None of the values below was calculated or measured; each is a machine-learned estimate of what the named method would yield. Some random noise has been added.

Modelling a single S atom replacing Ge and the Ga-on-Ge substitution side by side in SiGe, ordered as zinc blende (the real alloy is random) with ML-predicted HSE06, one finds that the binding energy (neutral pair relative to its separate neutral parts, positive if bound) is 1.2 eV.
Modelling the 1NN complex of a single vanadium atom replacing Si with Au on the Ge sublattice in SiGe, ordered as zinc blende (the real alloy is random) with ML-predicted HSE06, one finds that the binding energy (cost of moving the two defects far apart, all species neutral) is 1.50 eV.
The table lists the ML-predicted HSE06 neutral complex binding energy for substitutional Ta on the Si site immediately neighbouring the Pt_i defect in Si as 2.9 eV.
[ML-predicted HSE06] The binding energy (energy released when two neutral defects form a neutral pair) for the Pd_i defect directly beside In substituting for Si in silicon is 1.4 eV.
For the total complex binding energy (summed formation energies of the neutral constituents minus that of the neutral cluster) of a vacancy with one Ge and two Se on neighbouring lattice sites in silicon, ML-predicted HSE06 yields 6.1 eV.
Within the ML-predicted HSE06 approximation, the interstitial trapping energy (energy before capture minus energy after, neutral charge states throughout) for the B interstitial held at a single Bi4V defect in silicon takes the value about 2.61 eV.
For the neutral-interstitial binding energy for a vacancy with three Se on neighbouring lattice sites in silicon after capturing an extra Pt atom between lattice sites, the ML-predicted HSE06 value is about 1.4 eV.
With the ML-predicted HSE06 functional, the neutral-pair binding energy (positive when the pair is more stable than its separate neutral parts) for substitutional Na on the Si site and the Co-on-Ge substitution side by side in SiGe, ordered as zinc blende (the real alloy is random) works out to about 1.3 eV.
Going by ML-predicted HSE06, the trap binding energy (last interstitial only, all species neutral, positive if trapped) for a dopant-vacancy complex of composition P4V in Si (Fd-3m) after capturing an interstitial Co atom should be 3.4 eV.
For Ge (Fd-3m) containing substitutional Au on the Ge site and Te on the Ge sublattice as nearest neighbours, we find the ML-predicted HSE06 defect-pair binding energy (all species neutral, positive for attraction) to be 1.80 eV.
If ML-predicted HSE06 is used for the Li-on-Si substitution paired with Ag substituting for Si at nearest-neighbour distance in Si, the resulting neutral binding energy (referenced to the two isolated neutral defects, positive if pairing is favoured) is 2.0 eV.
